Q: What does ML-r2SCAN give for CeOsSi (P4/nmm)?
A: The highest plasma frequency ω$_{p}$ in any direction is 2.66 eV.

Q: What does ML-r2SCAN give for Ca5Si2As (I4/mcm)?
A: The highest plasma frequency ω$_{p}$ in any direction is 0.62 eV.

Q: What does ML-r2SCAN give for Al$_{6}$CB$_{3}$ (R3, No. 146)?
A: The highest plasma frequency ω$_{p}$ in any direction is 4.27 eV.

Q: What does ML-r2SCAN give for lanthanum diselenide (P4/nmm, No. 129)?
A: The highest plasma frequency ω$_{p}$ in any direction is 6.25 eV.

Q: What does ML-r2SCAN give for Sc2NbPd9 (P4/mmm)?
A: The highest plasma frequency ω$_{p}$ in any direction is 3.35 eV.

Q: What does ML-r2SCAN give for In$_{2}$ZnY$_{3}$ (P$\bar{3}$m1, No. 164)?
A: The highest plasma frequency ω$_{p}$ in any direction is 3.01 eV.

Task: estimate the ML-r2SCAN result for Au$_{2}$CoSc$_{8}$ (C2/m, No. 12).
Answer: highest plasma frequency ω$_{p}$ in any direction 1.38 eV

Q: What does ML-r2SCAN give for Ga$_{2}$Zr$_{14}$Mg$_{7}$O$_{7}$ (Cmcm, No. 63)?
A: The highest plasma frequency ω$_{p}$ in any direction is 2.66 eV.

Task: estimate the ML-r2SCAN+rVV10 result for Nb$_{4}$Sb$_{3}$W$_{3}$O$_{26}$ (Pmma, No. 51).
Answer: highest plasma frequency ω$_{p}$ in any direction 2.44 eV

Q: What does ML-r2SCAN give for Ta$_{7}$AsPb$_{6}$Se$_{2}$S$_{9}$ (R3m, No. 160)?
A: The highest plasma frequency ω$_{p}$ in any direction is 3.31 eV.

Task: estimate the ML-r2SCAN result for CuNi$_{2}$GeN (P4/mmm, No. 123).
Answer: highest plasma frequency ω$_{p}$ in any direction 4.41 eV

Q: What does ML-r2SCAN give for MgSr$_{2}$SbO$_{6}$ (P2$_{1}$/c, No. 14)?
A: The highest plasma frequency ω$_{p}$ in any direction is 1.29 eV.

Q: What does ML-r2SCAN give for CuFe$_{2}$Zr$_{3}$ (P4/mmm, No. 123)?
A: The highest plasma frequency ω$_{p}$ in any direction is 4.22 eV.

Task: estimate the ML-r2SCAN result for Ag$_{2}$Fe$_{3}$Nb$_{6}$HfBa$_{2}$ (C2/m, No. 12).
Answer: highest plasma frequency ω$_{p}$ in any direction 2.67 eV

Task: estimate the ML-r2SCAN result for In$_{3}$Ti$_{4}$Hf$_{2}$C$_{3}$ (C2/c, No. 15).
Answer: highest plasma frequency ω$_{p}$ in any direction 3.78 eV

Q: What does ML-r2SCAN give for AlPdLa (P$\bar{6}$2m, No. 189)?
A: The highest plasma frequency ω$_{p}$ in any direction is 3.76 eV.